Compound  Space group  System  Functional  VBM depth below vacuum [eV]
orthorhombic Gd2 O3  Pbcn  (010) slab  ML-r²SCAN  4.50
orthorhombic In2 O5 Sr2  Ima2  (010) slab  ML-r2SCAN+rVV10  5.82
Cs2AgVS4  Fddd  (001) surface  ML-r²SCAN  4.40
orthorhombic O13 Pb4 Se1 Sn2 Ti1  Ima2  (411) slab  ML-r²SCAN  6.15
Zn6Si5O16  I-43m  (100) surface  ML-r2SCAN+rVV10  7.12
tetragonal Cu1 O4 Sc1 Sr2  P4/mmm  (101) slab  ML-r2SCAN+rVV10  3.65
orthorhombic Ni1 O3 Se1  Pnma  (001) slab  ML-r2SCAN+U  6.58
rhombohedral S1 Se1 Zn2  R3m  (11-20) slab  ML-r2SCAN+rVV10  6.10
CaTe  Fm-3m  (331) surface  ML-r²SCAN  4.84
triclinic Al23 B8 Ge1 N32  P1  (111) slab  ML-r²SCAN  4.36
orthorhombic As1 In1 Se1 Te1  Pmn21  (010) slab  ML-r2SCAN+rVV10  4.92
tetragonal I1 Sb1 Zn2  I-42d  (111) slab  ML-r²SCAN  5.22
triclinic Ge4 Se3 Te1  P-1  (001) slab  ML-r2SCAN+rVV10  4.84
trigonal Fr1 Hf2 N3  P-3m1  (0001) slab  ML-r²SCAN  1.21
cubic O1 Sr1  Fm-3m  (100) slab  ML-r2SCAN+U  3.86
triclinic Hf3 Lu2 O12 Sc2  P-1  (20-3) slab  ML-r²SCAN  6.56
infinite-layer BaCuO2  -  (101) slab  ML-r²SCAN  3.70
BeGeN2  R32  (02-21) surface  ML-r²SCAN  5.55
tetragonal Ca1 F2  P42/mnm  (110) slab  ML-r²SCAN  8.54
hexagonal F3 In1  P63/m  (10-10) slab  ML-r2SCAN+rVV10  9.91
SF6  Im-3m  (111) surface  ML-r²SCAN  10.21
monoclinic As2 O5  P21/m  (001) slab  ML-r2SCAN+rVV10  9.53
monoclinic Hf1 Mn2 Re1 S6  C2/m  (20-1) slab  ML-r²SCAN  5.09
rhombohedral F3 Si1  R-3  (0001) slab  ML-r²SCAN  8.26